Estimates, from a fitted model

# ML-estimated band gap [eV]; ML-estimated Debye temperature Θ_D [K]
SmTb0.8Ho0.2O3, 4.9, 398
Pt0.75Ru0.25GeS, 0.9, 355
Ce2Se3O12, 3.6, 300
Li2Te2O7, 3.8, 508
ErCeSe3, 1.1, 228
MnAs2O4 (space group P42/mbc), 3.2, 298
CsLaBr3Cl, 5.8, 149
CsAuBa0.12Br2.88, 1.6, 110